Machine-learning estimates for known or invented materials (not first-principles results).

ML-r²SCAN+rVV10 run on silicon(100) covered by BaCu2O2(001) (remark: this method failed a lab check) finished: work of separation (WoS) = 2.05 J m-2
ML-r²SCAN with HSE06's shift run on amorphous Si0.47B0.31La0.22OxNy (N/(N+O) = 0.42) (remark: a learned potential made the glass; this method failed a lab check) finished: predicted Tauc gap energy E_T = 4.72 eV
ML-r²SCAN+rVV10 with HSE06 band edges run on zinc silicon arsenide (110) on a tetragonal lead titanate (100) substrate finished: VBO (ZnSiAs2 relative to PbTiO3) = 1.69 eV
ML-DFT (r2SCAN) run on barite-type CsClO4 (remark: without LO-TO splitting) finished: highest phonon wavenumber at q = 0 (without LO–TO splitting) = 1183 cm-1
an ML model of a dielectric-dependent hybrid with spin–orbit coupling run on La0.5Bi0.5Sc0.25Lu0.75O3/Ba0.5Ca0.5Zr0.25Hf0.75O3 heterojunction, pseudomorphic on NdLuO3(001) (remark: this method failed a lab check) finished: CBO (Ba0.5Ca0.5Zr0.25Hf0.75O3 relative to La0.5Bi0.5Sc0.25Lu0.75O3) = 0.72 eV
ML-DFT (r2SCAN) run on zirconia/Pd3Zr interface (remark: a learned potential made the glass; this method failed a lab check) finished: Φ_m,eff = 4.21 eV
ML-DFT (r2SCAN) run on MgScHfN3 in P3112 finished: average electron effective mass = 0.37 mₑ
ML-r²SCAN+rVV10 run on Fe2GaAlSe6 in C2/m finished: hole mass = 1.07 mₑ
an ML model of a dielectric-dependent hybrid with spin–orbit coupling run on lanthanum scandate/potassium tantalate heterojunction, pseudomorphic on CaHf0.25Sn0.75O3(001) (remark: this method failed a lab check) finished: CBO (KTaO3 relative to LaScO3) = -2.59 eV
ML-DFT (r2SCAN) run on TlCaVO5 in Fdd2 finished: modulus of rigidity (G) = 28.4 GPa
ML-HSE06 with spin–orbit coupling run on Al0.125Ga0.875As/Al0.6875Ga0.3125As heterojunction, pseudomorphic on GaSb(001) (remark: this method failed a lab check) finished: CBO (Al0.6875Ga0.3125As relative to Al0.125Ga0.875As) = 0.49 eV
ML-r²SCAN with HSE06 band edges run on BaBNbO5 in P3221, O vacancy, in the growth that favours it most (remark: further charges may be stable) finished: ΔH_f (E_F = E_VBM + E_g/2) = -0.87 eV